None of the values below was calculated or measured; each is a machine-learned estimate of what the named method would yield. Some random noise has been added.

The entry for Ge$_{Si}$-Ti$_{Si}$ in diamond cubic Si (Fd-3m) records the ML-DFT-HSE06 binding energy (positive if they attract) (between neutral defects) as 0.0 eV.
[ML-DFT-HSE06] The E_bind (neutral defects, > 0 is attractive) for Na at the Si position complexed with interstitial B (Na_Si–B_i) in zircon-type ZrSiO4 is 9.02 eV.
The value we adopt for the ML-DFT-r2SCAN relaxed work of separation (cost per unit area of detaching the film, with the impurity on the more favourable face) of Ag(001) in contact with CuAl2-structured Ta2B(101) across an interface containing Zr at an areal density of 9.2 nm^-2 (remark: not checked against measurements) is 2.54 J/m².
According to ML-DFT-HSE06, the E_bind (positive means attraction) for neutral pair from neutral constituents for the complex formed by a sulfur vacancy and platinum substituting for molybdenum in 2H-MoS2 equals 1.69 eV.
What does ML-DFT-HSE06 give for the E$_{bind}$ (neutral pair from neutral constituents, isolated defects minus complex) of a La–Cl defect pair (La$_\text{Si}$–Cl$_\text{C}$) in zinc-blende silicon carbide? 2.8 eV.
ML-DFT-r2SCAN | an extra F atom between lattice sites at the plane of contact between PdTe (relaxed from COD 1538227) and Si(111) (remark: an idealized interface) | dopant segregation energy (positive if the dopant prefers the semiconductor interior to every interface site) | about -0.8 eV
Evaluating the segregation energy for S at a site normally held by Si at the buried interface of RhSi (FeSi type)-covered Si(110) (remark: an idealized interface) with ML-DFT-r2SCAN gives -1.9 eV.
Method: ML-r2SCAN+rVV10; property: impurity-modified work of separation; structure: the Pt(111)/spinel-structured MgAl2O4(001) interface after the addition of 1.33 ML of H (remark: this method failed a lab check: a work of adhesion's change between two substrates); value: 0.6 J/m².
For Cu(001) bonded to ruthenium diboride-structured RuB2(110) with a sheet density of 3.4e14 B atoms per cm² in between (remark: not checked against measurements), the ML-DFT-r2SCAN interfacial work of separation (both surfaces relaxed, impurity retained by the one that binds it more strongly) is 3.17 J/m².
